Estimates, from a fitted model

Columns: ML-estimated Debye θ [K]; ML-estimated mean atomic volume [Å^3]; ML-estimated thermal conductivity [W/(m K)]; ML-estimated formation enthalpy [eV/atom]; ML-estimated melting point [K]
intermetallic Y<sub>3</sub>In<sub>2</sub>: 220 28 1.83 -0.55 1584
TmGa2Al2: 300 18.7 29.9 -0.44 1155
intermetallic YbBa: 110 50 11.5 -0.09 1038
SnGeAu: 200 21 21.3 -0.08 661
Mg4Pd7Si6: 350 15.1 23.0 -0.67 1420
Y2Pt3Si5: 350 16.7 9.2 -1.0 1834
Ba2Tl2S3O12: 250 15.6 1.16 -2.1 1051
GdTbNdHoErNi<sub>5</sub>: 220 20 14.9 -0.38 1246
intermetallic AlHfPt<sub>2</sub>: 230 16.4 16.8 -1.1 2096
intermetallic VGa<sub>0.9</sub>Co<sub>2</sub>Ru<sub>0.1</sub>: 430 12.1 14.6 -0.28 1633
LiAl2Ge: 480 17.8 7.6 -0.26 1062
rhenium molybdenum sulfide (Re<sub>2</sub>Mo<sub>4</sub>S<sub>8</sub>): 310 17.2 8.9 -0.79 1681
triclinic B<sub>3</sub>Te<sub>8</sub> (space group P-1): 170 28 2.16 0.02 800
potassium cadmium molybdenum arsenide (KCd<sub>2</sub>Mo<sub>4</sub>As<sub>8</sub>): 250 21 3.51 -0.29 1404
intermetallic Ba<sub>0.9</sub>Sr<sub>0.1</sub>: 110 62 7.5 -0.04 957
calcium copper silicide (Ca<sub>3</sub>Cu<sub>4</sub>Si<sub>4</sub>): 390 18.3 26.4 -0.41 1325
ZrCo0.8Rh0.2Sb: 380 18.9 12.1 -0.8 1899
Ti<sub>2</sub>AlC<sub>0.24</sub>N<sub>0.76</sub>: 720 13.1 25.5 -1.1 2292
LaGa1.29Al0.71Pd2: 190 19.4 14.0 -0.9 1389
Mg2Ni3: 410 13.8 43.3 -0.17 1272
Re<sub>3</sub>Ge<sub>6.55</sub>P<sub>0.45</sub>: 410 15.6 8.6 -0.06 1578
LaMgZn<sub>2</sub>P<sub>12</sub>Ru<sub>4</sub>: 460 16.2 3.56 -0.63 1529
chromium copper telluride (CrCuTe<sub>2</sub>): 170 23 1.37 -0.31 1161
strontium platinum oxide (SrPtO<sub>3</sub>): 360 12.4 5.4 -1.8 1716
monoclinic GaFeC<sub>5</sub>Br<sub>3</sub>O<sub>5</sub> (space group Cc): 200 21 2.48 -0.8 637
intermetallic Sr<sub>1.94</sub>Eu<sub>0.06</sub>CdNi<sub>1.67</sub>: 210 26 22.6 -0.16 931
DyCu4Ge8: 330 16.6 14.1 -0.20 971
NdSi4I (space group Cmcm): 310 23 8.8 -0.52 1311
rhombohedral KB<sub>2</sub>Si (space group R-3m): 480 17.5 8.7 -0.11 1341
intermetallic AlGdNb: 290 22 11.2 -0.33 1676
TiRh2Re: 380 14.2 38.6 -0.48 2207
Sn<sub>0.1</sub>Ge<sub>0.9</sub>Te: 210 28 1.24 -0.22 823